## Cd4TeSe3 [R3m, rhombohedral], point defect H_i
ML-HSE results
remark: further charges may be stable
(+1/0) defect level above the top of the valence band: 0.9 eV

## Mg2SiSe4 [Pnma], Si vacancy
ML-HSE results
remark: further charges may be stable
(+1/0) defect level above the top of the valence band: 1.1 eV

## TlCdIn3As4S [R3m], S on As's site
ML-HSE results
remark: further charges may be stable
(+1/0) defect level above the top of the valence band: 0.3 eV

## Zn3CdTe4 [R3m, rhombohedral], point defect Va_Te
ML-HSE results
remark: further charges may be stable
(+1/0) defect level above the top of the valence band: 0.4 eV

## In2Ag2Te3S [C2, monoclinic], point defect Sr_Ag
ML-r2SCAN+rVV10 with HSE06 band edges results
remark: further charges may be stable
(+1/0) defect level above the top of the valence band: 1.1 eV

## ScNi2O4 [I41/a, tetragonal], point defect Ni_i
ML-HSE results
remark: further charges may be stable
(+1/0) defect level above the top of the valence band: 1.7 eV

## ScB3O6 [R3, rhombohedral], point defect Va_O
ML-HSE results
remark: further charges may be stable
(+1/0) defect level above the top of the valence band: 3.8 eV

## TaAlO4 [P2/c, monoclinic], point defect Ta_i
ML-r2SCAN with HSE06 band edges results
remark: further charges may be stable
(+1/0) defect level above the top of the valence band: 4.4 eV

## La2SrO4 [Fd-3m, cubic], point defect O_i
ML-r2SCAN with HSE06 band edges results
remark: further charges may be stable
(+1/0) defect level above the top of the valence band: 0.6 eV

## Ga4HgAs4Se [R3m, rhombohedral], point defect Va_As
ML-r2SCAN+rVV10 with HSE06 band edges results
remark: further charges may be stable
(+1/0) defect level above the top of the valence band: 0.5 eV

## Zr3N4 [I-43d], Ru on Zr's site
ML-r2SCAN with HSE06 band edges results
remark: further charges may be stable
(+1/0) defect level above the top of the valence band: 0.5 eV

## CuAs2O4 [P42/mbc], interstitial H
ML-DD-RSH-CAM results
remark: further charges may be stable
(+1/0) defect level above the top of the valence band: 3.2 eV

## InAs [F-43m, cubic], point defect As_i
ML-HSE results
remark: further charges may be stable
(+1/0) defect level above the top of the valence band: 0.4 eV

## Mg2GeO4 [Imma], Pt on Mg's site
ML-HSE results
remark: further charges may be stable
(+1/0) defect level above the top of the valence band: 3.3 eV

## GaSb [F-43m, cubic], point defect Si_Ga
ML-r2SCAN+rVV10 with HSE06 band edges results
remark: further charges may be stable
(+1/0) defect level above the top of the valence band: 0.9 eV

## Sn3Na2ON2 [Cm, monoclinic], point defect Va_O
ML-DD-RSH-CAM results
remark: further charges may be stable
(+1/0) defect level above the top of the valence band: 0.7 eV

## MgLi2SiSe4 [Pmn21, orthorhombic], vanadium-on-Mg substitution
ML-r2SCAN with HSE06 band edges results
remark: further charges may be stable
(+1/0) defect level above the top of the valence band: 1.5 eV

## Pa2Ba2O7 [Cmc21, orthorhombic], point defect O_i
ML-DD-RSH-CAM results
remark: further charges may be stable
(+1/0) defect level above the top of the valence band: 1.8 eV

## AlGaP2 [P-4m2, tetragonal], point defect P_i
ML-HSE results
remark: further charges may be stable
(+1/0) defect level above the top of the valence band: 1.1 eV

## BaCaAl4O8 [P-31m], Mn on Ba's site
ML-HSE results
remark: further charges may be stable
(+1/0) defect level above the top of the valence band: 1.1 eV

## Zn4TeS3 [P-43m, cubic], point defect Te_Zn
ML-r2SCAN+rVV10 with HSE06 band edges results
remark: further charges may be stable
(+1/0) defect level above the top of the valence band: 0.8 eV

## SiO2 [C2/c, monoclinic], point defect Se_O
ML-r2SCAN with HSE06 band edges results
remark: further charges may be stable
(+1/0) defect level above the top of the valence band: 1.6 eV

## K6Si2O7 [P21/c, monoclinic], point defect P_Si
ML-HSE results
remark: further charges may be stable
(+1/0) defect level above the top of the valence band: 4.4 eV

## CdGeTe2 [R3m, rhombohedral], point defect Ce_Cd
ML-r2SCAN+rVV10 with HSE06 band edges results
remark: further charges may be stable
(+1/0) defect level above the top of the valence band: 1.0 eV